Estimates for ideal, clean interfaces

Nb₂Se(100) [C2/m]/Ti₂GaN(0001) [P6₃/mmc] interface by estimated r²SCAN+rVV10 → work of separation (WoS) 3.21 J m⁻²
P-62m Pt2Ge(10-11) on Cmcm InI(010) by estimated r²SCAN+rVV10 (remark: this method failed a lab check: work of separation) → work of separation (WoS) 1.2 J m⁻²
LaFeO₃(100) [Pnma]/NaLuS₂(101̄4) [R3̄m] interface by estimated r²SCAN+rVV10 → work of separation (WoS) 0.92 J m⁻²
TiSi₂(111) [Fddd]/Sr₂NBr(101̄4) [R3̄m] interface by estimated r²SCAN+rVV10 (remark: this method failed a lab check: work of separation) → work of separation (WoS) 1.42 J m⁻²